Approximate values from a learned model for real and hypothetical materials

- Cr1 F16 Gd16 Ni7 O24 (P1̄, #2): ML-r²SCAN+U estimated E_g 1.51 eV
- La2NiGe2 (C2/m): ML-r2SCAN meta-GGA estimated E_g 0.00 eV
- Ag3 Ga1 Mg6 (P2₁/m, #11): ML-r2SCAN meta-GGA estimated E_g 0.00 eV
- Al1 Cu30 In21 Sb7 Y15 (P3m1, #156): ML-r2SCAN meta-GGA estimated E_g 0.00 eV